A fitted model's guesses for real and hypothetical materials (not calculations).

When Cs2TcBr2Cl4 (space group Pccm) is calculated with ML-r²SCAN+rVV10 shifted to the HSE06 gap, the predicted onset–gap separation (E_onset − E_gap) is 0.140 eV.

When the barium gallium antimonide BaGaSb (space group No. 6) is calculated with ML-r²SCAN+rVV10, the predicted fundamental gap including spin–orbit effects is 0.11 eV.

When Al6Pd6Pt2Au intermetallic (space group No. 227) is calculated with ML-DFT (r2SCAN), the DOS(E_F) (with SOC) is 0.331 per eV per atom.

When the thulium palladium arsenide Tm2PdAs2 (space group No. 194) is calculated with ML-DFT (r2SCAN), the light transmittance τ_v of a 10 nm layer is 30.5 %.

When the (10-14) ScAl(BO3)2 surface (space group No. 148) is calculated with ML-DFT (r2SCAN), the half the trace of the surface stress tensor (tensile positive) is 1.93 N/m.

We ran ML-r²SCAN+U on the iron gallium oxide Fe2Ga2O7 (space group No. 227) and found that its vibrational Helmholtz energy A_vib at 1000 K is -221 meV per atom.

We ran ML-DFT (r2SCAN) on La3Au2Zn9 intermetallic (space group No. 71) and found that its lowest principal unscreened plasma frequency is 2.88 eV.

When FrBF4 (space group No. 5) is calculated with ML-DFT (r2SCAN), the strongest infrared line wavenumber is 1069 cm-1.

We ran ML-DFT (r2SCAN) on Ti25Mn2Ga3N12O8 (space group No. 99) and found that its λ × ρ_0 is 23.5 ×10⁻¹⁶ Ω m².

We ran ML-r²SCAN+rVV10 on K2Rb4Re3Br12Cl6 (space group R-3m) and found that its hole effective mass along the c axis is 4.1 m₀.

We ran ML-r²SCAN shifted to the HSE06 gap on the zinc gallium nitride Zn3GaN3 (space group No. 55) and found that its photon energy hν at the 1 per micron onset of direct absorption is 1.40 eV.

When Mg4Be6Re2Pd5Au (space group P3m1) is calculated with ML-DFT (r2SCAN), the universal anisotropy factor A_U is 0.30.